ML-r2SCAN+rVV10 gives melt-quenched amorphous (TeO2)0.43(Bi2O3)0.163(HfO2)0.291(WO3)0.116 (remark: a learned potential made the glass) a volumetric mass density of 7.1 g/cm3.